Estimates, from a fitted model

Table. ML-estimated linear thermal expansion coefficient [10⁻⁶/K].
Cs0.9K0.1YbF4 (I41/a) is 18
CuNaNi is 22
Rb3CeAs2 is 26
TiSi0.0475C0.9025 (Fm-3m) is 8
Hf3O4 is 7.7
Hf3Si0.6Ge0.4C2 is 7.8
CuSb1.95P0.05 is 14
LiYb2InSi2 is 15
Sr2Ta2Cu4O11 is 10
MgBa2O4 is 15
Ta2Zn3Br6Cl10 is 27
ErMoPt2 is 10